Predictions of a model fitted to DFT for known or invented materials.

According to ML-r2SCAN, Cs3Rb2La3Ce2F20 (space group #2) (at T = 300 K) has a percent 4-phonon contribution to τ⁻¹ of heat-carrying phonons of 11.7.